Estimates, from a fitted model

Columns: ML-estimated incompressibility [gigapascals]; ML-estimated Debye temperature [K]; ML-estimated highest zone-center phonon frequency [cm⁻¹]; ML-estimated volume per atom V₀ [Å³]; ML-estimated Young's modulus E [GPa]
K2Ge3O8 is 92, 450, 849, 13.42, 113
MnCo4 (space group P63/mmc) is 157, 440, 282, 11.61, 209
Cu₆Si₅ is 123, 420, 393, 13.64, 152
MnBr is 23.1, 180, 216, 24.3, 31.3
MnCuSi₂O₆ is 105, 510, 1047, 10.88, 128
Na₃O₈ is 21.9, 330, 1148, 13.44, 33.3
BrO is 8.9, 140, 718, 22.1, 14.8
FeP₂O₅ is 59, 440, 1236, 12.55, 85
La₄Co₃O₁₀ is 141, 390, 630, 12.10, 172
Mg₃TeMo₇O₂₆ is 42.7, 320, 1027, 14.59, 61
Ge₂S is 34.2, 270, 325, 21.1, 55
Mg₀.₉₂₆₃Be₀.₀₄₈₈Al₀.₁₀₂Si₀.₉₂₂O₂.₉₇₄ is 148, 780, 1110, 10.44, 206
CoVFeSn is 173, 350, 242, 13.51, 171
Cs₂BaF₄ is 29.8, 190, 259, 24.4, 30.9
Li₂CdBr₄ is 22.7, 180, 258, 25.6, 26.2
CsReTe₄ is 15.2, 110, 238, 37.7, 19.2
HoO₃Sn is 123, 350, 668, 14.57, 127
SmScTe₂O₇ is 74, 320, 781, 14.66, 93
Ce2Mn3ZnSn5 is 69, 250, 241, 22.2, 97
Ti₃N₂ is 224, 660, 602, 11.32, 322
PrNbO4 is 132, 390, 808, 13.57, 131
AsFeZr is 149, 370, 306, 15.46, 212
Be₃Al₁.₉₅Cr₀.₀₅Si₆O₁₈ is 175, 800, 1210, 11.79, 205
CaCu₃Zr₄O₁₂ is 190, 570, 738, 11.24, 234
TlPdF₄ is 41.0, 180, 547, 15.87, 35.2
MgSeO₄ is 62, 480, 976, 12.03, 111
RuBr₂ is 23.0, 160, 261, 24.7, 33.9
BaLi₁₆Ge₂W₂O₁₉ is 84, 500, 840, 10.02, 120
CeTiPb₃ is 67, 160, 201, 26.4, 74
V2.91Mo0.09Ge (space group Pm-3n) is 173, 480, 295, 13.65, 189
Al4LaB12 (space group Im-3) is 180, 890, 959, 9.64, 344
Zn₀.₆Ca₀.₄HfO₃ is 166, 450, 757, 11.95, 210